Surrogate-model predictions for materials that may not exist.

ML-DFT (r2SCAN) predicts that ordered Al$_{0.5}$Ga$_{0.5}$Ni$_2$ (110) [#216] has a surface energy of 1.9 J/m².
ML-DFT (r2SCAN) predicts that crystalline Zr3IrHf4 on amorphous ZrO2 (remark: a learned potential made the glass) has a unrelaxed work of separation of 4.4 J/m².
ML-r2SCAN with HSE06's shift predicts that a-In$_{11}$Se$_{44}$Te$_{45}$ (remark: a learned potential made the glass; this method failed a lab check) has an estimated Tauc gap of 0.7 eV.
ML-hybrid DFT (HSE06) gives an antimony-on-germanium substitution in Ga$_4$GeO$_8$ [#12] (remark: further charges may be stable) a transition level above valence band (+1/0) of 4.1 eV.
ML-r2SCAN+rVV10 predicts that BiCr$_2$Al$_3$ [#139] has a formation energy of 0.0 eV per atom.
ML-DFT (r2SCAN) predicts that Sc$_2$Ir$_5$AlB$_2$ [#127] has an estimated band gap of 0.0 eV.
ML-r2SCAN with hybrid band edges gives an a-Hf$_{0.7}$Sr$_{0.3}$O$_{1.7}$/ML WS$_2$ gate stack (remark: a learned potential made the glass; this method failed a lab check) an electron barrier of 2.9 eV.
ML-DFT (r2SCAN) gives BaCuF$_4$ [#36] (calculated at 300 K) an isotopically pure lattice thermal conductivity of 1.2 W/(m K).
ML-DFT (PBEsol) gives Pd$_2$C (011) [#59] a surface energy of 1.4 J/m².
ML-DFT (r2SCAN) gives largely disordered Os$_3$Ca on top of a-Al$_2$O$_3$ (remark: a learned potential made the glass) a unrelaxed work of separation of 3.3 J/m².
ML-hybrid DFT (HSE06) gives N on Te's site in Cs2Te3 [Cmc21] (remark: further charges may be stable) a transition level above valence band (+1/0) of 0.3 eV.
ML-r2SCAN on a learned potential's paths predicts that Ga migration by the vacancy mechanism in MgGa2 [I41/amd] (path: the easiest) has a migration barrier of 0.3 eV.
an ML model of the study of a defect (r2SCAN, against HSE06's band edges) predicts that hydrogen at an interstitial site in zinc oxide (ZnO) [#225] (remark: further charges may be stable) has a defect's formation energy in mid-gap, under the growth that favours it of 0.8 eV.
ML-r2SCAN+rVV10 gives Sn$_2$ZnBi$_4$ (011) [#7] a surface energy of 0.5 J/m².
ML-DFT-LDA gives HfNi$_3$ [#221] a bulk modulus of 219 GPa.
ML-r2SCAN+rVV10 gives a dilute Ni dopant in antimony (Sb) [#166] a heat of solution from its element of 1.0 eV.